A fitted model's guesses for materials that may not exist (not simulated directly):

[ML-r²SCAN+rVV10] monolayer WSSe (S side down) on Zr(0001): unrelaxed work of separation = 2.68 J/m²
[ML-r²SCAN+rVV10] monolayer ZrNCl on ZrC(100): unrelaxed work of separation = 0.52 J/m²